Provenance: each value below was estimated by a machine-learned model emulating the named method, and none was calculated or measured. Some random noise has been added.

Density functional theory with ML-r2SCAN puts the segregation energy (energy change on moving the dopant from inside the semiconductor to its most stable interface site) for F at an interstitial site at the buried interface of Mo3Ge-covered Si(111) (remark: an idealized interface) at -1.2 eV.
At the ML-r2SCAN level, the segregation energy for C substituting for Si sitting between the Fe3Si film and the SiGe(110) surface (remark: an idealized interface) is -0.6 eV.
With ML-r2SCAN, the dopant segregation energy (best interface site relative to the semiconductor interior, negative if the interface is preferred) for substitutional Zn on the Si site at the SiGe(001) face beneath a layer of Pt3Si (remark: an idealized interface) is about -0.74 eV.
The table lists the ML-r2SCAN interfacial segregation energy (energy at the preferred interface site, taking the semiconductor interior as zero) for amorphous In0.8Nb0.2O1.7 on Si(001) with one Be atom in place of a host Si atom at the interface (remark: an idealized interface; a learned potential made the glass) as about -2.0 eV.
